K4MgSb2 in R-3m, rhombohedral was studied in ML-r2SCAN+rVV10, where its valence-band hole effective mass equals 3.9 mₑ.
Within ML-r2SCAN+U+rVV10, CoSnSbF11 in Cc is found to have a valence-band hole effective mass of 34 mₑ.